Machine-learning estimates, not calculations

SrAgP (0001) with an Ag3PS4 (010) overlayer by ML-r2SCAN+rVV10 => interface separation energy 0.9 J/m²
AlSb (110) with a LuPO4 (100) overlayer by ML-r2SCAN+rVV10 => interface separation energy 1 J/m²
RbN3 (001) with a LaGa2 (10-12) overlayer by ML-r2SCAN+rVV10 (remark: this method failed a lab check: work of separation) => interface separation energy 0.8 J/m²
Tm (0001) with a Mo2B (101) overlayer by ML-r2SCAN+rVV10 => interface separation energy 3.8 J/m²
PdSe (001) with an AgAlS2 (101) overlayer by ML-r2SCAN+rVV10 => interface separation energy 0.9 J/m²
Sb2Te3 (0001) with a Ti2GaC (0001) overlayer by ML-r2SCAN+rVV10 (remark: this method failed a lab check: work of separation) => interface separation energy 2.4 J/m²
Pt (111) with a VNi3 (001) overlayer by ML-r2SCAN+rVV10 => interface separation energy 5.8 J/m²
PdGe (011) with a Pt3Te4 (0001) overlayer by ML-r2SCAN+rVV10 => interface separation energy 0.9 J/m²
Os(0001) on C(111) (diamond structure) by ML-r2SCAN+rVV10 (remark: this method failed its lab check) => work of interfacial separation per unit area 2.7 J/m²
Cmcm TaB(010) on P63/mmc Zr2N2S(0001) by ML-r2SCAN+rVV10 (remark: this method failed a lab check: work of separation) => interface separation energy 4.2 J/m²